Sc3YSb4 (Cmmm); ML-r²SCAN+rVV10; stiffness matrix element C13 51 GPa